Rough figures, taken from calculations and perturbed at random

2H-MoS₂ (P6₃/mmc, hexagonal), carbon–vacancy defect pair (C_S–Va_S) / approximate HSE06 / binding energy (positive if they attract) (C_S(-1) + v_S(0) → C_S–v_S(-1)): 0.95 eV
Si, arsenic–silicon defect pair (As_Si–Siᵢ) / approximate HSE06 / binding energy (positive if they attract) (As_Si(+1) + Si_i(0) → As_Si–Si_i(+1)): 0.6 eV
monoclinic HfO₂, tungsten–hydrogen defect pair (W_Hf–Hᵢ) / approximate HSE06 / transition level above valence band (+3/+2): 2.45 eV
C (Fd-3m), Mg on C's site next to interstitial H / approximate HSE06 / binding energy (positive if they attract) (Fermi level at the valence band's top): 1.77 eV
anatase TiO₂ (I4₁/amd, tetragonal), niobium–vacancy defect pair (Nb_Ti–Va_Ti) / approximate HSE06 (remark: the host may rearrange around Nb_Ti–v_Ti(+2); the host may rearrange around Nb_Ti–v_Ti(+1)) / transition level above valence band (+2/+1): 1.16 eV
ordered ferroelectric Hf₀.₅Zr₀.₅O₂ (Pc, monoclinic), interstitial tungsten (Wᵢ) diffusion, q = +2 / approximate r²SCAN / migration barrier (along [0 0 1]): 2.82 eV
α-SnO, vacant oxygen site (Va_O) / approximate HSE06 / transition level below conduction band (+2/0): 0.32 eV
quartz-type GeO₂, oxygen divacancy (Va_O–Va_O) / approximate HSE06 (remark: v_O–v_O(+4) may not be converged; v_O–v_O(+2) may not be converged) / transition level above valence band (+4/+2): 2.49 eV
α-Al₂O₃, carbon–copper defect pair (C_O–Cuᵢ) / approximate HSE06 (remark: C_O–Cu_i(+4) may not be converged; the host may rearrange around C_O–Cu_i(+3); a level of C_O–Cu_i may be missing) / transition level above valence band (+4/+3): 1.89 eV
A-type La₂O₃, yttrium–vacancy defect pair (Y_La–Va_O) / approximate HSE06 / transition level above valence band (+1/0): 4.34 eV
wurtzite BeO (P6₃mc, hexagonal), interstitial chromium (Crᵢ) diffusion, q = +3, unpaired electrons: 3 / approximate r²SCAN / migration barrier (within the (0 0 1) plane): 2.06 eV
HfSiO4 (I41/amd), P on Si's site next to a vacancy of Hf / approximate HSE06 (remark: the host may rearrange around P_Si–v_Hf(+2); the host may rearrange around P_Si–v_Hf(+1); P_Si–v_Hf can rearrange into a lower defect) / transition level above valence band (+2/+1): 0.58 eV